Machine-learning estimates for real and hypothetical materials (not first-principles results).

With ML-r²SCAN+rVV10 shifted to the HSE06 gap, we obtain for C₉H₁₅YO₁₂ (Cc, #9) a static electronic birefringence of 0.108.